Values estimated by a neural network for real and hypothetical materials (not simulated directly)

According to ML-r2SCAN with HSE06 band edges, a S interstitial (Sᵢ) in Sr₃Fe₂S₆ [C2/c, no. 15] (growth conditions giving the lowest defect formation energy) (remark: further charges may be stable) has a formation energy with Fermi level in mid gap of 0.66 eV.

According to ML-r2SCAN with HSE06 band edges, interstitial Bi in YBi2InO6 [P21/c] (in the growth that favours it most) (remark: further charges may be stable) has a formation energy with Fermi level in mid gap of 4.80 eV.